Rough figures, taken from calculations and perturbed at random.

The approximate HSE06 (VASP, unrelaxed, k points: 2) result for the electron SBH shift of the Ge-site Al impurity in the a-Ti0.50(Si,Ge)0.50 contact layer on Si0.5Ge0.5 (sample 3, site 13, coordination shell: 8 Ti, 1 Si) is 0.1 eV.
The approximate r2SCAN (Ansatz, on VASP's structure, k points: 4) value of the electron SBH shift for substitutional As on Si site 8 (6 Ti and 2 Si neighbors) in the film of the amorphous Ti0.62Si0.38/Si contact (sample 1) is -0.03 eV.
Result for a-Ti0.33(Si,Ge)0.67/Si0.5Ge0.5 (contact sample 4, dopant: Se on Ge, plane 4, site 3, NN: 1 Ge, 3 Si), approximate r2SCAN (Ansatz, on VASP's structure) level, electron SBH shift: -0.23 eV.
For the Al impurity occupying Si site 1 in layer 3 of an amorphous Ti0.50(Si,Ge)0.50 contact to Si0.5Ge0.5 (1 Ge and 3 Si neighbors, wide sample 3), we find the approximate r2SCAN (Ansatz, on VASP's structure) electron SBH shift to be about 0.20 eV.
Approximate r2SCAN (Ansatz, on VASP's structure) predicts the electron SBH shift for substitutional P on Si site 1 (1 Ni and 3 Si neighbors) in the film of the amorphous Ni0.50Si0.50/Si contact (sample 3) to be -0.13 eV.
What does approximate r2SCAN (VASP, relaxed) give for the electron SBH shift of Se substituting for Si in the film (site 14, 5 Ti and 2 Si neighbors) of the amorphous Ti0.50Si0.50/Si contact (wide sample 6)? about 0.05 eV.
Next is the boron impurity occupying silicon site 2 in plane 3, surrounded by 4 Si, at an amorphous Ti0.50Si0.50 contact on silicon (sample 1), where approximate HSE06 with spin–orbit coupling puts the electron SBH shift at 0.18 eV.
We consider S for Ge in plane 1 (site 7, with 3 Ti, 1 Ge and 2 Si as neighbours) at a contact of amorphous Ti0.50(Si,Ge)0.50 on Si0.5Ge0.5, wide sample 2, for which the approximate r2SCAN (VASP, relaxed) electron SBH shift is 0.05 eV.
Note on Sn for Si in plane 1 (site 1, with 3 Ti and 3 Si as neighbours) at a contact of amorphous Ti0.50Si0.50 on Si, sample 7: electron SBH shift with approximate HSE06 with spin–orbit coupling is 0.0 eV.
The approximate r2SCAN (Ansatz, on VASP's structure) electron SBH shift for Ga-doped a-Ti0.50Si0.50/Si contact sample 15 (dopant on Si site 3, layer 1, coordination: 2 Ti + 3 Si) is about 0.1 eV.
For P-doped a-Ti0.50Si0.50/Si contact sample 17 (dopant on Si site 4, layer 2, coordination: 3 Ti + 3 Si), approximate HSE06 with spin–orbit coupling (Ansatz) gives the electron SBH shift as -0.05 eV.
Q: What is the approximate r2SCAN (Ansatz, unrelaxed) electron SBH shift for the arsenic impurity occupying germanium site 2 in plane 2, surrounded by 4 Ge, at an amorphous Ti0.50Ge0.50 contact on germanium (sample 1)? A: about -0.39 eV.
Method: approximate HSE06 with spin–orbit coupling; property: electron SBH shift; structure: Sn substituting for Si in atomic plane 3 of the interface between amorphous Ti0.33(Si,Ge)0.67 and Si0.5Ge0.5 (site 1, coordinated by 3 Ge and 1 Si, sample 4); value: about 0.1 eV.
When P for Ge in the film (site 3, with 4 Ti and 2 Si as neighbours) at a contact of amorphous Ti0.33(Si,Ge)0.67 on Si0.5Ge0.5, sample 3 is treated with approximate HSE06 (Ansatz, unrelaxed, k points: 2), the electron SBH shift is -0.12 eV.
In this work, the electron SBH shift for the tin impurity occupying silicon site 2 in plane 2, surrounded by 4 Si, at an amorphous Ti0.33Si0.67 contact on silicon (sample 4) at the approximate HSE06 (VASP, unrelaxed, spin orbit: False) level is about 0.0 eV.
In the case of P for Si in plane 2 (site 2, with 1 Ti and 4 Si as neighbours) at a contact of amorphous Ti0.50Si0.50 on Si, sample 7, the electron SBH shift from approximate r2SCAN (VASP, relaxed) is about -0.1 eV.
If you need the electron SBH shift for P-doped a-Ti0.50Ge0.50/Ge contact sample 1 (dopant on Ge site 3, layer 1, coordination: 2 Ti + 3 Ge), approximate r2SCAN (VASP, relaxed) gives about 0.0 eV.
